According to ML-r²SCAN+rVV10, a-Sn<sub>3</sub>S<sub>7</sub> (remark: a learned potential made the glass) has a Young's modulus of 26 GPa.
According to ML-r²SCAN+rVV10, a-Pb<sub>27.7</sub>Si<sub>14.9</sub>O<sub>57.4</sub> (remark: a learned potential made the glass) has a Young's modulus of 38 GPa.
According to ML-r²SCAN, MoAlZrP amorphous alloy (atomic ratio Mo:Al:Zr:P = 63:16:8:13) (remark: a learned potential made the glass; the modulus is about 15% above a fully relaxed glass's) has a Young's modulus of 172 GPa.
At the ML-r²SCAN+rVV10 level, a-Hf–La–O–N (23.1 at.% Hf, 17.5 at.% La, 33.3 at.% O and 26.1 at.% N) (remark: a learned potential made the glass) shows a Young's modulus of 108 GPa.
According to ML-r²SCAN+rVV10, amorphous Hf72Ti28 oxynitride with 10% N (remark: a learned potential made the glass) has a Young's modulus of 149 GPa.
At the ML-r²SCAN level, amorphous Fe66Ni25B9 (remark: a learned potential made the glass; the modulus is about 15% above a fully relaxed glass's) shows a Young's modulus of 145 GPa.
At the ML-r²SCAN+rVV10 level, a-Al<sub>29.5</sub>Hf<sub>5.6</sub>Mg<sub>4.8</sub>O<sub>60.2</sub> (remark: a learned potential made the glass) shows a Young's modulus of 152 GPa.
At the ML-r²SCAN+rVV10 level, a-Si<sub>14.3</sub>Ti<sub>10.4</sub>Nb<sub>5.2</sub>Hf<sub>2.6</sub>O<sub>67.5</sub> (remark: a learned potential made the glass) shows a Young's modulus of 75 GPa.
According to ML-r²SCAN+rVV10, a-Ta<sub>22.5</sub>Hf<sub>5.6</sub>Si<sub>1.5</sub>O<sub>70.4</sub> (remark: a learned potential made the glass) has a Young's modulus of 97 GPa.
At the ML-r²SCAN+rVV10 level, a-Zn<sub>26.6</sub>Hf<sub>15.6</sub>O<sub>57.8</sub> (remark: a learned potential made the glass) shows a Young's modulus of 110 GPa.
According to ML-r²SCAN, a-TiN (atomic ratio Ti:N = 79:21) (remark: a learned potential made the glass; the modulus is about 15% above a fully relaxed glass's) has a Young's modulus of 145 GPa.
According to ML-r²SCAN, CoNbB amorphous alloy (atomic ratio Co:Nb:B = 64:14:22) (remark: a learned potential made the glass; the modulus is about 15% above a fully relaxed glass's) has a Young's modulus of 191 GPa.
According to ML-r²SCAN+rVV10, amorphous Si60Al24B16 oxynitride with 20% N (remark: a learned potential made the glass) has a Young's modulus of 97 GPa.
At the ML-r²SCAN+rVV10 level, amorphous Zn72In16Sn12 oxide (remark: a learned potential made the glass) shows a Young's modulus of 102 GPa.
At the ML-r²SCAN level, FeCoBP amorphous alloy (atomic ratio Fe:Co:B:P = 68:11:5:16) (remark: a learned potential made the glass; the modulus is about 15% above a fully relaxed glass's) shows a Young's modulus of 151 GPa.
According to ML-r²SCAN+rVV10, a-Si<sub>17.4</sub>Zr<sub>8.7</sub>Ta<sub>6.1</sub>O<sub>67.7</sub> (remark: a learned potential made the glass) has a Young's modulus of 75 GPa.